Formula & Space group & Theory & Remark & Result \\
\hline
film of Ti$_{2}$AlN on β-Ga$_{2}$O$_{3}$(010) & - & ML-r2SCAN & - & interfacial energy per unit area (γ$_{int}$) -2.64 J/m2 \\
Si$_{84}$B$_{16}$ glass (density 2.448 g/cm³) & - & ML-r²SCAN+rVV10 & a learned potential made the glass & tensile modulus 131 GPa \\
C$_{55}$Ba$_{31}$N$_{14}$ glass (density 2.304 g/cm³) & - & ML-r²SCAN+rVV10 & a learned potential made the glass & tensile modulus 61 GPa \\
CuBeC & P63/mmc & ML-r2SCAN & - & E$_{form}$ 0.24 eV atom⁻¹ \\